A fitted model's guesses for known or invented materials.

Crystal & Symmetry & Case & Method & Remark & Result \\
\hline
TiNiK$_2$O$_4$ & No. 29 & - & ML-r2SCAN+U & - & shear modulus μ 21.9 GPa \\
Cu$_{11}$Cr$_6$Te$_{13}$S$_5$ & No. 227 & - & ML-PBEsol & - & ρ(300 K) 134 uOhm cm \\
Ni$_3$CuSe$_8$ & No. 12 & - & ML-r²SCAN & - & plasma energy 3.47 eV \\
RuMo3 & P63/mmc & (11-20) surface & ML-r²SCAN & - & E$_{vac}$ − E$_F$ 4.22 eV \\
Pd$_2$Sn$_2$Ti$_3$P$_4$ & No. 6 & - & ML-HSE06 & - & estimated band gap E$_g$ 0.00 eV \\
a-SiO$_2$/a-HfO$_2$ (Rb oxide layer, 10.9×10¹⁴ cations cm⁻²) & - & - & ML-r²SCAN & a learned potential made the glass; this method failed a lab check; the HfO2 is largely crystalline & gate threshold voltage shift -2.192 V \\
ZnCO$_3$·5H$_2$O & No. 2 & - & ML-PBEsol & - & estimated band gap E$_g$ 3.99 eV \\
(0001)-oriented Hf$_3$InS$_6$ surface & No. 162 & - & ML-r2SCAN+rVV10 & - & E$_{vac}$ − E$_F$ 4.01 eV \\
V$_2$PdSe$_2$S$_4$ & No. 12 & - & ML-HSE06 & - & estimated band gap E$_g$ 0.00 eV \\
Dy4VZn3 & Im-3m & (100) surface & ML-r²SCAN & - & surface energy per unit area 1.33 J m⁻² \\
(31$\bar{2}$)-oriented Ti$_2$Hf$_3$N$_6$ surface & No. 12 & - & ML-RPBE & - & adsorption energy of CH$_3$ calculated with the RPBE functional 0.52 eV \\
Al$_2$FeO$_4$ & No. 6 & 300 K & ML-r2SCAN+U & - & isotope-pure lattice thermal conductivity (LTC) 12.9 W/(m·K) \\
(331)-oriented ordered Zr$_{0.5}$Hf$_{0.5}$Pt$_3$ surface & No. 225 & - & ML-r²SCAN & - & surface energy per unit area 2.32 J m⁻² \\
IrNiTh$_2$ & No. 11 & - & ML-r²SCAN & - & ΔH$_f$ -0.73 eV/atom \\
Sc4Mo6C9 & R3m & - & ML-r²SCAN & - & shear modulus μ 175 GPa \\
Dy$_2$O$_3$ & No. 164 & C-for-O substitution (CO) & ML-HSE06 & further charges may be stable; 4f levels left out & (0/-) defect level above the top of the valence band 2.86 eV \\